A fitted model's guesses (not calculations).

[ML-r²SCAN] amorphous Zr48Ga52 (remark: a learned potential made the glass): energy of formation from the elements = -0.42 eV/atom